Properties predicted by machine learning for real and hypothetical materials

We ran ML-r2SCAN+U on NaMn₅Fe₂Mo₂O₁₄ (112̄0) [R3] (from the bulk band edges) and found that its ionization potential is 5.1 eV. We ran ML-HSE06 hybrid DFT on Sr₂CaBi₂ (0001) [P3̄m1] (from the bulk band edges) and found that its ionization potential is 2.7 eV. We ran ML-r2SCAN+U on the (0001) surface of BaPdF6 [R-3] (from the bulk band edges) and found that its ionization potential is 9.2 eV. We ran ML-HSE06 hybrid DFT on Na₃AlP₂ (121) [Ibam] (from the bulk band edges) and found that its ionization potential is 3.4 eV. When the (11-20) surface of CuZnSeBr [R3m] (from the bulk band edges) is calculated with ML-r2SCAN meta-GGA, the ionization potential is 5.1 eV. We ran ML-HSE06 hybrid DFT on EuYbI₄ (101̄) [P2/m] (from the bulk band edges) and found that its ionization potential is 5.2 eV. When AgMg₂GaS₄ (001) [P2₁/m] (from the bulk band edges) is calculated with ML-r2SCAN+rVV10, the ionization potential is 5.9 eV. When the (130) surface of Ba4ZnCdSb2AsP [Cmc21] (from the bulk band edges) is calculated with ML-HSE06 hybrid DFT, the ionization potential is 3.2 eV. We ran ML-r2SCAN+rVV10 on the (110) surface of Hg2Cd2ZnSe5 [I-4m2] (from the bulk band edges) and found that its ionization potential is 5.7 eV. We ran ML-HSE06 hybrid DFT on MgSiN₂ (001) [I4̄2d] (from the bulk band edges) and found that its ionization potential is 6.7 eV. We ran ML-HSE06 hybrid DFT on the (1-10) surface of Al16O23 [P1] (from the bulk band edges) and found that its ionization potential is 5.9 eV. We ran ML-r2SCAN meta-GGA on GdLuO₃ (100) [Aea2] (from the bulk band edges) and found that its ionization potential is 5.1 eV.